Surrogate-model predictions for real and hypothetical materials

Crystal; Functional; Remark; E_form [eV atom⁻¹]
amorphous N14Ni86; ML-DFT-r2SCAN; a learned potential made the glass; 0.16
amorphous Nb58P28Ti8Mg6; ML-DFT-r2SCAN; a learned potential made the glass; -0.52
amorphous Ta0.49Ti0.45Zr0.06O2.245; ML-r2SCAN+rVV10; a learned potential made the glass; -3.17
amorphous Sb41Ge5Se54; ML-r2SCAN+rVV10; a learned potential made the glass; -0.15
amorphous Sn0.77Ga0.23O1.885; ML-r2SCAN+rVV10; a learned potential made the glass; -1.78
amorphous As36S31Se18Te15; ML-r2SCAN+rVV10; a learned potential made the glass; -0.01
amorphous TiZrOxNy (Ti:Zr = 79:21, O:N = 90:10); ML-r2SCAN+rVV10; a learned potential made the glass; -3.19
amorphous BOxNy (O:N = 70:30); ML-r2SCAN+rVV10; a learned potential made the glass; -1.98
amorphous Zr0.62Ge0.38O2; ML-r2SCAN+rVV10; a learned potential made the glass; -2.92
amorphous HfLaOxNy (Hf:La = 78:22, O:N = 78:22); ML-r2SCAN+rVV10; a learned potential made the glass; -3.28
amorphous B10Fe85Ge5; ML-DFT-r2SCAN; a learned potential made the glass; 0.07
amorphous La0.55Hf0.35Te0.06Pb0.04O1.685; ML-r2SCAN+rVV10; a learned potential made the glass; -3.51
amorphous Ga25N33Se42; ML-r2SCAN+rVV10; a learned potential made the glass; -0.39
amorphous B12Fe75Nb13; ML-DFT-r2SCAN; a learned potential made the glass; 0.09
amorphous Al0.45Hf0.4Zr0.15O1.775; ML-r2SCAN+rVV10; a learned potential made the glass; -3.51
amorphous Ge32Sb13Se25Si30; ML-r2SCAN+rVV10; a learned potential made the glass; 0.02